Approximate values: calculated results with some random noise added.

Entry for manganese diffusing interstitially in bixbyite scandium oxide (Ia-3, cubic, 3+ charge state, unpaired electrons: 4): approximate r2SCAN barrier to long-range migration in three dimensions = about 1.18 eV.
System: R-3m RbTbSe2(10-14) with an I-42d CuPN2(101) overlayer (remark: 4f levels left out); functional: approximate r2SCAN+rVV10 with HSE06 band edges; valence band offset ΔEv (positive if lower in RbTbSe2): -0.31 eV.
Note on B for Si in plane 3 (site 5, with 4 Si as neighbours) at a contact of amorphous Ti0.50Si0.50 on Si, wide sample 6: E_seg relative to the bulk with approximate HSE06 + spin-orbit coupling is about -0.83 eV.
Approximate PBE0 Eb for (B(Si)–N(O))⁰ formed from B(Si)⁰ + N(O)⁰ (energy cost of separating the pair) for the complex formed by antisite nitrogen on the oxygen sublattice and a boron substitutional on silicon in sinoite (disilicon dinitride oxide): about 1.0 eV.
Estimated Eb for EF at midgap (energy cost of separating the pair) for the complex formed by a silicon vacancy and a chlorine substitutional on carbon in 4H-silicon carbide (P6_3mc, hexagonal) (remark: v_Si can rearrange into a lower defect) (approximate HSE06): about 4.86 eV.
For the complex formed by an oxygen substitutional on sulfur and a carbon substitutional on sulfur in tungstenite (tungsten disulfide) (P6_3/mmc, hexagonal) (remark: C_S–O_S(0) has its parts in two layers; C_S–O_S(-1) has its parts in two layers), the acceptor ionization energy (−1/0) expected from approximate HSE06 is about 0.32 eV.
For a NiP3/GaN(000-1) Schottky contact (remark: this method failed its lab check), we find the approximate r2SCAN with HSE06 band edges hole injection barrier to be about 2.19 eV.
The approximate r2SCAN+rVV10 with HSE06 band edges number for the valence band offset ΔEv (positive if lower in RbErO2) of R-3m RbErO2(10-14) with a R3m GeTe(11-20) overlayer (remark: 4f levels left out) is about 2.3 eV.
